* Mn4SbSe8 (F-43m): ML-r²SCAN (remark: without LO-TO splitting) highest zone-center phonon frequency 239 cm⁻¹